Estimated by a model fitted to DFT

film of hexagonal TiB2(10-11) on orthorhombic HfTe5(010)
functional: ML-predicted r2SCAN+rVV10
work per unit area to separate the interface into two free surfaces: 0.8 J/m2

I-42d CuAlSe2(110) on Fm-3m Li2S(110)
functional: ML-predicted r2SCAN+rVV10
work per unit area to separate the interface into two free surfaces: 1.2 J/m2

I-42d ZnSnSb2(110) on Cmcm CsCuO(110)
functional: ML-predicted r2SCAN+rVV10
work per unit area to separate the interface into two free surfaces: 0.4 J/m2

film of B2 TiTc(110) on tetragonal Pd4Se(001)
functional: ML-predicted r2SCAN+rVV10
work per unit area to separate the interface into two free surfaces: 4.5 J/m2

film of orthorhombic Sb2S3(100) on antifluorite Na2O(110)
functional: ML-predicted r2SCAN+rVV10
work per unit area to separate the interface into two free surfaces: 0.6 J/m2

film of monoclinic Ta2Te3(20-1) on tetragonal CuInSe2(110)
functional: ML-predicted r2SCAN+rVV10
remark: this method failed a lab check: work of separation
work per unit area to separate the interface into two free surfaces: 0.2 J/m2

film of hexagonal Zr5Ge3(0001) on tetragonal Fe2B(101)
functional: ML-predicted r2SCAN+rVV10
work per unit area to separate the interface into two free surfaces: 3.4 J/m2

Pm-3m RuAl(110) on Pnma Nb2C(100)
functional: ML-predicted r2SCAN+rVV10
work per unit area to separate the interface into two free surfaces: 3.6 J/m2

film of hexagonal MgTe(10-10) on trigonal AgScSe2(10-12)
functional: ML-predicted r2SCAN+rVV10
work per unit area to separate the interface into two free surfaces: 0.6 J/m2

film of tetragonal WSi2(001) on orthorhombic Ag2BaSnSe4(001)
functional: ML-predicted r2SCAN+rVV10
remark: this method failed a lab check: work of separation
work per unit area to separate the interface into two free surfaces: 1.2 J/m2

P63/mmc Ti2AlN(0001) on R-3c Fe2O3(01-12)
functional: ML-predicted r2SCAN+rVV10
remark: this method failed a lab check: work of separation
work per unit area to separate the interface into two free surfaces: 4.1 J/m2

film of body-centered tetragonal In(101) on tetragonal BaSe3(100)
functional: ML-predicted r2SCAN+rVV10
remark: this method failed a lab check: work of separation
work per unit area to separate the interface into two free surfaces: 1.2 J/m2

Pnma MoO3(100) on I41/a SrWO4(112)
functional: ML-predicted r2SCAN+rVV10
work per unit area to separate the interface into two free surfaces: 0.4 J/m2

Fm-3m Pt(110) on Fd-3m LaRu2(100)
functional: ML-predicted r2SCAN+rVV10
work per unit area to separate the interface into two free surfaces: 4.8 J/m2

film of tetragonal SrMoO4(001) on SiO2(001) [P4_32_12]
functional: ML-predicted r2SCAN+rVV10
work per unit area to separate the interface into two free surfaces: 2.1 J/m2

film of hexagonal MnBi(10-10) on C15 YRh2(110)
functional: ML-predicted r2SCAN+rVV10
work per unit area to separate the interface into two free surfaces: 2.5 J/m2

film of cubic LaMg(110) on cubic GaP(110)
functional: ML-predicted r2SCAN+rVV10
remark: this method failed a lab check: work of separation
work per unit area to separate the interface into two free surfaces: 2.3 J/m2

film of hexagonal Ru2B3(10-12) on rock-salt NdSb(100)
functional: ML-predicted r2SCAN+rVV10
work per unit area to separate the interface into two free surfaces: 2.4 J/m2

film of cubic Mo3Ga(110) on CsCl-type ThTe(110)
functional: ML-predicted r2SCAN+rVV10
work per unit area to separate the interface into two free surfaces: 3.2 J/m2

Fm-3m Cu(100) on P63/mmc SrAgP(0001)
functional: ML-predicted r2SCAN+rVV10
remark: this method failed a lab check: work of separation
work per unit area to separate the interface into two free surfaces: 1.9 J/m2

film of orthorhombic PtF4(010) on cubic CaTe(100)
functional: ML-predicted r2SCAN+rVV10
work per unit area to separate the interface into two free surfaces: 2.3 J/m2

Pm-3m YPd3(111) on Pmmn Ag3Sn(021)
functional: ML-predicted r2SCAN+rVV10
work per unit area to separate the interface into two free surfaces: 2.5 J/m2

Pb(001) on top of MoN(0001)
functional: ML-predicted r2SCAN+rVV10
remark: this method has passed no lab check, and failed one on pairs that react
reversible work per unit area to separate the interface into two free surfaces: 1.4 J/m2

film of cubic VH2(111) on rhombohedral CaGa2As2(10-14)
functional: ML-predicted r2SCAN+rVV10
remark: this method failed a lab check: work of separation
work per unit area to separate the interface into two free surfaces: 0.8 J/m2

Tl(0001) on top of LiNbO3(11−20)
functional: ML-predicted r2SCAN+rVV10
remark: this method failed a lab check: a work of adhesion's change between two substrates
reversible work per unit area to separate the interface into two free surfaces: 0.4 J/m2

film of L12 ScRh3(110) on cubic AuZn(100)
functional: ML-predicted r2SCAN+rVV10
work per unit area to separate the interface into two free surfaces: 3.8 J/m2

film of tetragonal Nb3Si2(110) on cubic LaMg(110)
functional: ML-predicted r2SCAN+rVV10
work per unit area to separate the interface into two free surfaces: 3.2 J/m2

P63/mmc Ta2AlC(0001) on Fm-3m LaH2(111)
functional: ML-predicted r2SCAN+rVV10
work per unit area to separate the interface into two free surfaces: 2.5 J/m2

film of hexagonal TiSe(10-10) on cubic LaPt2(100)
functional: ML-predicted r2SCAN+rVV10
work per unit area to separate the interface into two free surfaces: 1.7 J/m2

film of hexagonal Ru(10-11) on monoclinic TiS3(001)
functional: ML-predicted r2SCAN+rVV10
remark: this method failed a lab check: work of separation
work per unit area to separate the interface into two free surfaces: 2.5 J/m2

Fm-3m Ni(100) on Cmce KO(110)
functional: ML-predicted r2SCAN+rVV10
remark: this method failed a lab check: work of separation
work per unit area to separate the interface into two free surfaces: 0.9 J/m2

film of tetragonal NbPd3(001) on orthorhombic Nb2C(100)
functional: ML-predicted r2SCAN+rVV10
work per unit area to separate the interface into two free surfaces: 4.1 J/m2